1. Be2GaPN4 (Pc, no. 7), Ni interstitial: an ML model of the study of a defect (r2SCAN, against HSE06's band edges) (remark: further charges may be stable) formation energy of the defect with the Fermi level at mid-gap, under growth conditions that favour it 5.78 eV